Crystal & Space group & Case & Functional & Remark & Result \\
\hline
(10-2)-oriented K$_{3}$CeP$_{2}$S$_{8}$ surface & P2$_{1}$/c & - & ML-r²SCAN+rVV10 & - & E$_{vac}$ − E$_{VBM}$ 3.75 eV \\
SrTiO$_{3}$(100) (Pm-3m) with a SrHCl(001) (P4/nmm) overlayer & - & - & ML-r²SCAN+rVV10 with HSE06 band edges & - & barrier height for holes going from SrHCl to SrTiO$_{3}$ -0.25 eV \\
La in an hcp Co matrix (T = 750 K) & - & - & ML-DFT-r2SCAN & - & Gibbs free energy of grain boundary segregation -1.80 eV \\
(111)-oriented Ge$_{4}$Ni$_{3}$Ga$_{5}$O$_{16}$ surface & C2/m & - & ML-DFT-r2SCAN & - & surface energy σ 0.81 J m⁻² \\
Pb2NiF6 & P42/ncm & - & ML-r²SCAN+U & - & bulk modulus B 69 GPa \\
Ba$_{3}$CaTi$_{2}$O$_{9}$ & Pmc2$_{1}$ & - & ML-DFT-r2SCAN & - & effective mass of electrons 2.60 mₑ \\
Ir(001) on SrO-ended SrTiO3(001) (cubic perovskite structure) & - & - & ML-r²SCAN+rVV10 & this method failed a lab check & ideal work of separation (W$_{sep}$) 1.24 J m⁻² \\
Ca$_{2}$LuNbO$_{6}$ & P2$_{1}$/c & neutral oxygen-site vacancy (VO), oxygen-rich environment & ML-DFT-r2SCAN & - & formation energy 6.91 eV \\
gallium oxide hydroxide & R3m & - & ML-r²SCAN+rVV10 & - & estimated electronic band gap 4.35 eV \\
La$_{4}$AlGaSiPt$_{5}$ & C2/m & - & ML-DFT-r2SCAN & - & electrical resistivity at 300 K 81 μΩ-cm \\
C$_{3}$H$_{3}$SrMnO$_{6}$ & P2$_{1}$3 & - & ML-r²SCAN+U+rVV10 & without LO-TO splitting & highest Γ-point phonon frequency 3027 cm^-1 \\
(102)-oriented AgZn$_{2}$InO$_{4}$ surface & I-42m & - & ML-r²SCAN+rVV10 & - & surface energy σ 1.13 J m⁻² \\
Ga$_{2}$InAsSe$_{3}$ & P1 & temperature: 300 & ML-DFT-r2SCAN & - & mean κ$_{lat}$ at room temperature with no phonon–isotope scattering (r2SCAN phonon BTE) 6.4 W/m·K \\
(001)-oriented La$_{3}$Au$_{4}$ surface & Immm & - & ML-DFT-r2SCAN & - & surface energy σ 0.81 J m⁻² \\
CsMgPdF5 & Imma & - & ML-DFT-HSE06 & - & estimated electronic band gap 2.99 eV \\
film of V$_{3}$Ta on HfSiO$_{4}$ & - & - & ML-DFT-r2SCAN & a learned potential made the glass; this method failed a lab check & effective metal work function 4.11 eV \\